Machine-learning estimates for known or invented materials (not simulated directly)

## glassy Ge-Se-Si (43 at.% Se and 14 at.% Si, balance Ge)
ML-r2SCAN with HSE06's shift results
remark: a learned potential made the glass; this method failed a lab check
estimated Tauc band gap: 0.9 eV

## amorphous Sn70B16Si14 oxide
ML-r2SCAN+rVV10 results
remark: a learned potential made the glass
mass density ρ$_m$: 5.4 g cm⁻³